Estimates for ideal, clean interfaces

Calculations on the hexagonal TiB2 (10-11)/cubic TiNiSn (110) interface with surrogate r²SCAN+rVV10 (remark: this method failed a lab check: work of separation) yield a work of separation of 3.42 J/m².

With surrogate r²SCAN+rVV10, we obtain for the hexagonal Zr2InN (0001)/tetragonal ZnAl2Te4 (100) interface (remark: this method failed a lab check: work of separation) a work of separation of 1.78 J/m².

Calculations on the hexagonal NbB2 (11-20)/hexagonal LaCu2 (10-11) interface with surrogate r²SCAN+rVV10 yield a work of separation of 3.17 J/m².

Calculations on the tetragonal Sn (110)/cubic TmAu (110) interface with surrogate r²SCAN+rVV10 yield a work of separation of 1.93 J/m².

With surrogate r²SCAN+rVV10, we obtain for the cubic HoMg (100)/tetragonal RbAlF4 (100) interface (remark: this method failed a lab check: work of separation) a work of separation of 1.03 J/m².

With surrogate r²SCAN+rVV10, we obtain for the tetragonal ZrH2 (112)/trigonal Sc2C (01-11) interface a work of separation of 2.44 J/m².

With surrogate r²SCAN+rVV10, we obtain for the tetragonal Mo2N (001)/cubic AgCl (100) interface (remark: this method failed a lab check: work of separation) a work of separation of 1.64 J/m².

With surrogate r²SCAN+rVV10, we obtain for P6322 Ni3N(10-11) on P4mm PbTiO3(100) (remark: this method failed a lab check: work of separation) a work of separation of 2.04 J/m².

Calculations on the cubic Pt (100)/tetragonal ZnSiAs2 (100) interface with surrogate r²SCAN+rVV10 (remark: this method failed a lab check: work of separation) yield a work of separation of 3.11 J/m².

With surrogate r²SCAN+rVV10, we obtain for the orthorhombic TaB (111)/hexagonal Ti3Al (20-21) interface a work of separation of 4.6 J/m².

Calculations on Fm-3m Au(111) on P3121 GeO2(10-10) with surrogate r²SCAN+rVV10 (remark: this method failed a lab check: work of separation) yield a work of separation of 1.48 J/m².

Calculations on the cubic Pd (111)/monoclinic Ta6S (100) interface with surrogate r²SCAN+rVV10 yield a work of separation of 4.55 J/m².

With surrogate r²SCAN+rVV10, we obtain for the hexagonal TiSe (10-10)/orthorhombic Nb5B6 (010) interface a work of separation of 2.6 J/m².

With surrogate r²SCAN+rVV10, we obtain for the rhombohedral Sb2Te3 (0001)/rhombohedral RbLaO2 (0001) interface a work of separation of 0.31 J/m².

Calculations on the cubic Bi2Ir2O7 (100)/monoclinic NbSe3 (001) interface with surrogate r²SCAN+rVV10 yield a work of separation of 0.7 J/m².

With surrogate r²SCAN+rVV10, we obtain for the tetragonal TaAs (103)/rhombohedral KLaTe2 (10-14) interface (remark: this method failed a lab check: work of separation) a work of separation of 0.5 J/m².

Calculations on I4/m Nb5Se4(100) on P213 PdGa(110) with surrogate r²SCAN+rVV10 yield a work of separation of 1.19 J/m².

Calculations on the hexagonal Ti2AlC (0001)/orthorhombic BeO2H2 (101) interface with surrogate r²SCAN+rVV10 (remark: this method failed a lab check: work of separation) yield a work of separation of 1.7 J/m².

Calculations on a Cr (110)/rock salt-structured ZrC (001) stack with surrogate r²SCAN+rVV10 (remark: this method has passed no lab check, and failed one on pairs that react) yield a work of separation of 3.28 J/m².

Calculations on the cubic Pd (100)/hexagonal ZrNi3 (10-10) interface with surrogate r²SCAN+rVV10 yield a work of separation of 4.5 J/m².

With surrogate r²SCAN+rVV10, we obtain for the cubic Cu (111)/cubic HoTe (100) interface a work of separation of 1.71 J/m².

Calculations on the orthorhombic Ru5Si3 (110)/rhombohedral TlBiS2 (0001) interface with surrogate r²SCAN+rVV10 (remark: this method failed a lab check: work of separation) yield a work of separation of 0.9 J/m².

Calculations on the cubic Au (110)/tetragonal SrMoO4 (101) interface with surrogate r²SCAN+rVV10 (remark: this method failed a lab check: work of separation) yield a work of separation of 0.55 J/m².

Calculations on the cubic CoSi2 (111)/monoclinic Sc2Si2O7 (010) interface with surrogate r²SCAN+rVV10 (remark: this method failed a lab check: work of separation) yield a work of separation of 1 J/m².